# Approximate values from a learned model for materials that may not exist (not simulated directly)

crystal & space group & method & remark & result \\
\hline
RbPrO2(0001) [R-3m] covered by cubic TiN(100) & - & ML-r2SCAN+rVV10 with HSE06 band edges & this method failed a lab check; 4f levels left out & electron Schottky barrier 4.1 eV \\
tetragonal RaInAlSe4 & P4/nbm & ML-r2SCAN+rVV10 & - & static relative permittivity 9 \\